Estimated by a model fitted to DFT

monoclinic HfO2 (P21/c), Be on Hf's site next to Y on Hf's site; ML-predicted HSE; binding energy (positive if they attract) (Be_Hf(0) + Y_Hf(-1) → Be_Hf–Y_Hf(-1)): 0.97 eV